Values estimated by a neural network for possibly hypothetical materials.

## ordered inverse spinel Ga2MgO4 (No. 91)
ML-r²SCAN+U results
remark: without LO-TO splitting
highest optical phonon frequency at Γ: 730 cm-1